# Properties predicted by machine learning (not calculations)

Calculations on Sr₂Ir₄ZnAu₃ (P4̄m2) with ML-DFT (r2SCAN) yield a plasma frequency of 2.99 eV.
Calculations on BaFe₂Ga₃ (Cmcm) with ML-DFT (r2SCAN) yield a plasma frequency of 1.67 eV.